Machine-learning estimates, not calculations

Q: What does surrogate r2SCAN+rVV10 give for gold(001) bonded to divanadium carbide (111) (ζ-Fe2N structure) (remark: this method has passed no lab check, and failed one on pairs that react)?
A: The work of separation is 3.2 J/m².

Q: What does surrogate r2SCAN+rVV10 give for P4/nmm ZrSiS(001) on C2/m Ni3Sn4(100)?
A: The work of separation is 1.54 J/m².

Q: What does surrogate r2SCAN+rVV10 give for I-42d CuInSe2(103) on Pm-3m CsAu(110)?
A: The work of separation is 0.61 J/m².

Q: What does surrogate r2SCAN+rVV10 give for TbZn(100) on top of magnesium aluminate (100) (remark: this method failed a lab check: work of separation)?
A: The work of separation is 2.67 J/m².

Task: estimate the surrogate r2SCAN+rVV10 result for molybdenum(110) bonded to PdCoO2(01−11) (delafossite structure) (remark: this method has passed no lab check, and failed one on pairs that react).
Answer: work of separation 3.75 J/m²

Q: What does surrogate r2SCAN+rVV10 give for gold(111) bonded to potassium magnesium fluoride (110) (cubic perovskite structure) (remark: this method failed a lab check: a work of adhesion's change between two substrates)?
A: The work of separation is 0.42 J/m².

Task: estimate the surrogate r2SCAN+rVV10 result for calcium(111) bonded to molybdenum dioxide (−101) (tugarinovite structure) (remark: this method has passed no lab check, and failed one on pairs that react).
Answer: work of separation 3.02 J/m²

Q: What does surrogate r2SCAN+rVV10 give for Ba3SnO(100) on top of Ru2Si(100)?
A: The work of separation is 2.65 J/m².

Task: estimate the surrogate r2SCAN+rVV10 result for Pm-3n V3Sb(110) on Pbcn Mo2C(010).
Answer: work of separation 6.09 J/m²

Task: estimate the surrogate r2SCAN+rVV10 result for praseodymium dihydride (111) on top of nickel germanide (101).
Answer: work of separation 2.18 J/m²

Q: What does surrogate r2SCAN+rVV10 give for Pt3Ge(211) on top of ScRh3(111)?
A: The work of separation is 3.88 J/m².

Task: estimate the surrogate r2SCAN+rVV10 result for TaIr3(100) on top of titanium carbide (100).
Answer: work of separation 4.09 J/m²